Estimated by a model fitted to DFT

3C-gallium(III) phosphide, F-Mg pair (F_P–Mg_Ga) by ML-predicted HSE06 (remark: shallow levels aren't counted) → acceptor level (0/−) above Ev 1.47 eV